Estimates, from a fitted model

Columns: ML-estimated bandgap [eV]; ML-estimated energy of formation [eV atom⁻¹]; ML-estimated bulk modulus [GPa]; ML-estimated Debye temperature θ_D [kelvins]
Zn₂C = 1.30 0.15 142 506
Li₀.₇H₀.₃BiS₂ = 0.96 -0.61 37.4 206
CuCl₀.₉I₀.₁ = 3.16 -0.66 41.0 181
Ba₀.₉₂Eu₀.₀₈Ga₂Se₄ = 2.60 -1.3 32.2 203
HoY₃Te₆ = 0.75 -1.6 46.6 204
Cu₂Al₄Te₇ = 2.07 -0.52 43.6 224
ZnGaKS₃ = 3.52 -1.2 33.5 263
AlTm₆LiBa₃Se₁₄ = 2.18 -2.0 53 225
BiAsTeSe₂ = 0.34 -0.20 44.8 183
CeGa₃S₆ = 2.27 -1.3 51 289
Ba₂GeMoO₆ = 1.11 -2.6 153 449
Ti4Al2Sn2S13 = 1.02 -1.2 36.0 291
Si₀.₉₆Ge₀.₀₄ = 1.07 -0.05 93 598
Ba₀.₀₁Sr₁.₉₉ZnMoO₆ (#87) = 2.72 -2.6 137 373
PbAgCu₃SeF₇ = 2.20 -1.5 49.7 204
SnOs₂C₅O₅Cl₆ = 3.10 -0.77 10.4 155